Machine-learning estimates, not calculations

Crystal & Functional & Remark & Ideal work of separation [J/m²] \\
\hline
P63/mmc Tl(10-10) on F-43m GaAs(100) & estimated r²SCAN+rVV10 & this method failed a lab check: work of separation & 0.81 \\